Surrogate-model predictions

Task: estimate the surrogate r2SCAN+rVV10 result for Pnnm InS(100) on P42/ncm AuI(001).
Answer: work per unit area to separate the interface into two free surfaces 0.13 J m-2

Q: What does surrogate r2SCAN+rVV10 give for P6̄2m palladium silicide (101̄0) grown on I4̄3d Cu₁₅Si₄(100)?
A: The work per unit area to separate the interface into two free surfaces is 2.9 J m-2.

Q: What does surrogate r2SCAN+rVV10 give for Pm3̄m ZrIr₃(111) grown on Amm2 barium titanate (100) (remark: this method failed a lab check: work of separation)?
A: The work per unit area to separate the interface into two free surfaces is 1.98 J m-2.

Q: What does surrogate r2SCAN+rVV10 give for Im-3m Cr(111) on Pm-3m LaPb3(100)?
A: The work per unit area to separate the interface into two free surfaces is 2.12 J m-2.

Q: What does surrogate r2SCAN+rVV10 give for P21/c Co2Al9(001) on Pm-3m YMg(100)?
A: The work per unit area to separate the interface into two free surfaces is 2.76 J m-2.

Q: What does surrogate r2SCAN+rVV10 give for P6₃/mmc titanium monoselenide (101̄0) grown on F4̄3m zinc sulfide (100) (remark: this method failed a lab check: work of separation)?
A: The work per unit area to separate the interface into two free surfaces is 1.3 J m-2.

Q: What does surrogate r2SCAN+rVV10 give for Fm3̄m dysprosium dihydride (111) grown on P4̄m2 InGaSb₂(001) [zincblende (100)] (remark: this method failed a lab check: work of separation)?
A: The work per unit area to separate the interface into two free surfaces is 1.2 J m-2.

Q: What does surrogate r2SCAN+rVV10 give for the iridium(001)/Si-terminated A15-type trivanadium silicide (111) interface (remark: this method has passed no lab check, and failed one on pairs that react)?
A: The reversible work per unit area to separate the interface into two free surfaces is 5.8 J m-2.